Surrogate-model predictions

## hexagonal SiC (P6_3mc, #186), tantalum interstitial migration, 4H, q=+2
ML-predicted r²SCAN results
migration barrier: 2.14 eV

## tetragonal GeO2 (P4_2/mnm, #136), V_Ge-mediated Cd_Ge diffusion, rutile, q=-6
ML-predicted r²SCAN results
migration barrier: 2.43 eV

## alpha-quartz SiO2 (P3221), Li on Si's site next to interstitial C
ML-HSE results
binding energy (positive if they attract) (between neutral defects): 6.57 eV

## wurtzite ZnO (P63mc), Ag on Zn's site next to C on O's site
ML-estimated HSE results
binding energy (positive if they attract) (Ag_Zn(+1) + C_O(+4) → Ag_Zn–C_O(+5)): 2.93 eV

## monoclinic HfO2 (P2_1/c, #14), defect pair of hafnium-site silver and hafnium-site aluminum (AgHf–AlHf)
ML-HSE results
binding energy (positive if they attract) (Ag_Hf(0) + Al_Hf(-1) → Ag_Hf–Al_Hf(-1)): 1.16 eV

## zinc-blende GaAs (F-43m), N on As's site next to interstitial Cu
surrogate HSE results
binding energy (positive if they attract) (N_As(0) + Cu_i(-1) → N_As–Cu_i(-1)): 0.61 eV

## rhombohedral AlLaO3, defect pair of lanthanum-site iron and an interstitial chlorine atom (Fe_La–Cl_i)
ML-predicted HSE results
binding energy (positive if they attract) (Fe_La(-2) + Cl_i(-1) → Fe_La–Cl_i(-3)): 0.84 eV

## Al2O3 (R-3c), Cr migration by the interstitial mechanism, corundum, charge +2
surrogate r²SCAN results
migration barrier: 3.62 eV

## wurtzite GaN (P63mc), Ca on Ga's site next to Hf on Ga's site
surrogate HSE results
binding energy (positive if they attract) (Ca_Ga(-1) + Hf_Ga(+1) → Ca_Ga–Hf_Ga(0)): 0.57 eV

## cubic ZnS (F-43m, #216), antimony interstitial migration, zinc-blende, q=+2
surrogate r²SCAN results
migration barrier: 0.96 eV

## CdTe, defect pair of cadmium-site tin and an interstitial oxygen atom (Sn_Cd–O_i)
estimated HSE results
remark: shallow levels aren't counted
transition level above valence band (+2/0): 0.89 eV

## Si, defect pair of an interstitial chromium atom and an interstitial oxygen atom (Cr_i–O_i)
ML-predicted HSE results
binding energy (positive if they attract) (between neutral defects): 0.55 eV